Crystal	Space group	Functional	Onset of direct absorption at 10 per μm [eV]
orthorhombic RbKO₂	Cmcm, #63	ML-r2SCAN shifted to the HSE06 gap	5.33
triclinic Sc₂CaO₄	P1, #1	ML-r2SCAN+U shifted to the HSE06 gap	5.99
orthorhombic ScSrO₂Br	Cmcm, #63	ML-r2SCAN+U shifted to the HSE06 gap	6.19
NbVHg2Bi2O10	R3	ML-r2SCAN shifted to the HSE06 gap	3.80